Surrogate-model predictions

ML-r2SCAN+rVV10 predicts that Co(0001) on Zr-ended CaZrO3(010) (orthorhombic perovskite structure) (remark: this method failed a lab check: a work of adhesion's change between two substrates) has a work of separation of 1.5 J/m².